Estimated by a model fitted to DFT

{"compound": "cubic V3Si(100)/rhombohedral HgIn(11-20) interface", "method": "surrogate r²SCAN+rVV10", "interface separation energy [J m-2]": 2.5}
{"compound": "fcc Cu(100)/h-YInO3(10-10) interface", "method": "surrogate r²SCAN+rVV10", "remark": "this method failed a lab check: work of separation", "interface separation energy [J m-2]": 1.4}
{"compound": "trigonal SrMg2Sb2(10-11)/orthorhombic CaBr2(100) interface", "method": "surrogate r²SCAN+rVV10", "interface separation energy [J m-2]": 0.3}
{"compound": "hexagonal Ho(0001)/orthorhombic Ru4Si3(001) interface", "method": "surrogate r²SCAN+rVV10", "interface separation energy [J m-2]": 4}